Crystal & Functional & Remark & ε_s \\
\hline
non-crystalline Ge23In14Te57S6 & ML-DFT-r2SCAN & a learned potential made the glass & 25.8 \\
amorphous Al48Zr33Hf19 oxide & ML-DFT-r2SCAN & a learned potential made the glass & 15.7 \\
non-crystalline 72.8SiO2–24.6BaO–2.6Al2O3 (mol%) & ML-DFT-r2SCAN & a learned potential made the glass & 7.09 \\
non-crystalline H26C37B37 (ρ = 2.288 g/cm³) & ML-DFT-r2SCAN & a learned potential made the glass & 11.1 \\
non-crystalline 49.4HfO2–38.2ZrO2–10.1Nb2O5–2.2Al2O3 (mol%) & ML-DFT-r2SCAN & a learned potential made the glass & 21.1 \\
non-crystalline 30.7Al2O3–42.5HfO2–18.1Nb2O5–8.7La2O3 (mol%) & ML-DFT-r2SCAN & a learned potential made the glass & 16.7 \\
non-crystalline Ge24Si28Te48 & ML-DFT-r2SCAN & a learned potential made the glass & 16.8 \\
non-crystalline 82.9SnO2–10.5Ga2O3–6.6HfO2 (mol%) & ML-DFT-r2SCAN & a learned potential made the glass & 14.4 \\
amorphous As20Sn13Ti20Se47 & ML-DFT-r2SCAN & a learned potential made the glass & 24.0 \\
non-crystalline 73SiO2–27HfO2 (mol%) & ML-DFT-r2SCAN & a learned potential made the glass & 6.01 \\
non-crystalline 72.4Nb2O5–27.6HfO2 (mol%) & ML-DFT-r2SCAN & a learned potential made the glass & 22.2 \\
non-crystalline 61.3La2O3–17.7SiO2–14.5HfO2–6.5WO3 (mol%) & ML-DFT-r2SCAN & a learned potential made the glass & 23.1 \\